Surrogate-model predictions for materials that may not exist:

| crystal | space group | method | estimated electronic band gap [eV] |
|---|---|---|---|
| Pt3GeBi | Imma | ML-DFT-r2SCAN | 0.00 |